Estimates for ideal, clean interfaces

According to ML-r2SCAN+rVV10, La (0001) (P6$_3$/mmc) on a Dy$_2$O$_2$Te (101) (I4/mmm) substrate (remark: this method failed a lab check: work of separation) has a work of separation of 1.72 J/m². According to ML-r2SCAN+rVV10, Fm-3m AcH2(110) on P213 RhSi(110) has a work of separation of 1.76 J/m². At the ML-r2SCAN+rVV10 level, Nb$_3$Pt (100) (Pm$\bar{3}$n) on a HfO$_2$ (100) (P4$_2$/nmc) substrate (remark: this method failed a lab check: work of separation) shows a work of separation of 2.72 J/m². According to ML-r2SCAN+rVV10, TaIr$_3$ (111) (Pm$\bar{3}$m) on an YB$_2$ (11$\bar{2}$0) (P6/mmm) substrate has a work of separation of 3.74 J/m². At the ML-r2SCAN+rVV10 level, Co(0001) on MoSi-ended Mo3Si(001) (A15 structure) (remark: this method has passed no lab check, and failed one on pairs that react) shows a work of separation of 4.48 J/m². According to ML-r2SCAN+rVV10, CuSe$_2$ (010) (Pnnm) on a TiAl$_3$ (001) (I4/mmm) substrate has a work of separation of 2.93 J/m². At the ML-r2SCAN+rVV10 level, Pm-3m FeCo(110) on P63/m Ti3Se4(10-10) shows a work of separation of 2.06 J/m². At the ML-r2SCAN+rVV10 level, CdSiAs$_2$ (101) (I$\bar{4}$2d) on a CuRhO$_2$ (01$\bar{1}$2) (R$\bar{3}$m) substrate shows a work of separation of 0.91 J/m². According to ML-r2SCAN+rVV10, Nb$_3$Al$_2$C (100) (P4$_1$32) on an IrO$_2$ (110) (P4$_2$/mnm) substrate has a work of separation of 4.45 J/m². According to ML-r2SCAN+rVV10, BeSiN$_2$ (010) (Pna2$_1$) on an OsSb$_2$ (101) (Pnnm) substrate has a work of separation of 1.9 J/m². At the ML-r2SCAN+rVV10 level, Ir (110) (Fm$\bar{3}$m) on a SrPd$_2$ (111) (Fd$\bar{3}$m) substrate shows a work of separation of 3.01 J/m². At the ML-r2SCAN+rVV10 level, YRh$_2$ (111) (Fd$\bar{3}$m) on a Ti$_2$AlN (0001) (P6$_3$/mmc) substrate shows a work of separation of 3.81 J/m².